Predictions of a model fitted to DFT for known or invented materials.

Crystal  Theory  Remark  Band offset CBM(second layer) − CBM(first layer) [eV]
junction between Hg0.375Cd0.4375Mg0.1875S0.5625Se0.25Te0.1875 and In0.625Al0.1875Ga0.1875As0.75Sb0.25, (001) orientation, at the in-plane lattice constant of InAs  ML-HSE06 + SOC  this method failed a lab check  0.16
junction between InxAl1−xP (x = 0.1875) and Al0.5Ga0.5As0.8125P0.1875, (110) orientation, at the in-plane lattice constant of GaAs  ML-HSE06 + SOC  this method failed a lab check  0.34
junction between Zn0.875Cd0.125S0.3125Se0.6875 and Al0.0625Ga0.9375As0.1875P0.8125, (001) orientation, at the in-plane lattice constant of GaAs  ML-HSE06 + SOC  this method failed a lab check  0.13
junction between ZnxMg1−xSe (x = 0.6875) and In0.1875Al0.8125As0.0625P0.9375, (110) orientation, at the in-plane lattice constant of GaAs  ML-HSE06 + SOC  this method failed a lab check  -0.06
junction between GaSb and Zn0.1875Cd0.6875Mg0.125S0.8125Se0.1875, (001) orientation, at the in-plane lattice constant of GaSb  ML-HSE06 + SOC  this method failed a lab check  -0.42
junction between Hg0.5625Zn0.4375S0.3125Te0.6875 and In0.6875Al0.3125As0.1875Sb0.8125, (001) orientation, at the in-plane lattice constant of In0.9375Al0.0625As  ML-HSE06 + SOC  this method failed a lab check  0.62
junction between ZnSe and InxAl1−xP (x = 0.875), (001) orientation, at the in-plane lattice constant of In0.125Ga0.875As  ML-HSE06 + SOC  this method failed a lab check  -0.12
junction between InxGa1−xSb (x = 0.1875) and AlxGa1−xSb (x = 0.0625), (001) orientation, at the in-plane lattice constant of GaSb  ML-HSE06 + SOC  this method failed a lab check  0.12
Al0.875Ga0.125As/Si0.96875Ge0.03125 on Ge(110)  ML-HSE06 + SOC  this method failed a lab check  -0.50
junction between InAs1−xPx (x = 0.375) and AlAs1−xSbx (x = 0.5625), (001) orientation, at the in-plane lattice constant of InP  ML-HSE06 + SOC  this method failed a lab check  0.91
junction between Al0.1875Ga0.8125As0.0625P0.9375 and Ge, (001) orientation, at the in-plane lattice constant of GaAs  ML-HSE06 + SOC  this method failed a lab check  0.04
junction between InxGa1−xAs (x = 0.125) and MgS, (110) orientation, at the in-plane lattice constant of Zn0.5625Cd0.4375Se  ML-HSE06 + SOC  this method failed a lab check  0.92
junction between InAs1−xPx (x = 0.375) and In0.1875Al0.8125As0.625Sb0.375, (001) orientation, at the in-plane lattice constant of GaSb  ML-HSE06 + SOC  this method failed a lab check  0.95
In0.375Al0.625As/GaAs on In0.75Al0.25As(001)  ML-HSE06 + SOC  this method failed a lab check  -0.49
junction between In0.25Ga0.75As0.375P0.625 and AlAs1−xPx (x = 0.9375), (110) orientation, at the in-plane lattice constant of Ge  ML-HSE06 + SOC  this method failed a lab check  -0.25
junction between In0.3125Ga0.6875As0.1875P0.8125 and In0.25Ga0.75As0.3125P0.6875, (110) orientation, at the in-plane lattice constant of Ge  ML-HSE06 + SOC  this method failed a lab check  -0.03
junction between Cd0.4375Mg0.5625S0.9375Se0.0625 and MgS, (001) orientation, at the in-plane lattice constant of Si  ML-HSE06 + SOC  this method failed a lab check  0.74
junction between InxGa1−xAs (x = 0.5625) and InxAl1−xAs (x = 0.4375), (110) orientation, at the in-plane lattice constant of Al0.5625Ga0.4375Sb  ML-HSE06 + SOC  this method failed a lab check  0.57
junction between In0.375Ga0.625As0.8125P0.1875 and InxGa1−xAs (x = 0.0625), (001) orientation, at the in-plane lattice constant of In0.6875Ga0.3125P  ML-HSE06 + SOC  this method failed a lab check  0.09
junction between AlAs1−xSbx (x = 0.375) and In0.6875Ga0.3125P0.5625Sb0.4375, (110) orientation, at the in-plane lattice constant of GaP  ML-HSE06 + SOC  this method failed a lab check  0.02
junction between AlSb and AlxGa1−xAs (x = 0.25), (001) orientation, at the in-plane lattice constant of InP  ML-HSE06 + SOC  this method failed a lab check  -0.42
Ge/Si0.65625Ge0.21875Sn0.125 on Si0.21875Ge0.78125(110)  ML-HSE06 + SOC  this method failed a lab check  -0.24
junction between In0.125Ga0.875As0.5625Sb0.4375 and InxAl1−xAs (x = 0.625), (001) orientation, at the in-plane lattice constant of InAs0.875P0.125  ML-HSE06 + SOC  this method failed a lab check  0.08
In0.1875Al0.8125As/In0.5625Al0.4375As0.625P0.375 on GaAs(110)  ML-HSE06 + SOC  this method failed a lab check  -0.01